Rough figures, taken from calculations and perturbed at random

Compound	Case	Theory	Result
monoclinic HfO2	nearest-neighbour pair of Al occupying one Hf site and an extra Cu atom between lattice sites	approximate HSE06	fixed-charge binding energy (q = +2) 1.53 eV
α-Al2O3	Mg on Al's site next to Zr on Al's site	approximate HSE06	neutral-state association energy 6.18 eV